These calculated values have been blurred a little, so none is exact

rock-salt MgO, complex of Al incorporated on the Mg sublattice and N incorporated on the O sublattice (Al_Mg–N_O)
functional: approximate HSE06
donor level (+1/0) above Ev: 2 eV

monoclinic HfO2 (space group P21/c), Ba on Hf's site next to Nb on Hf's site
functional: approximate HSE06
double acceptor level (−1/−2) above Ev: 4.62 eV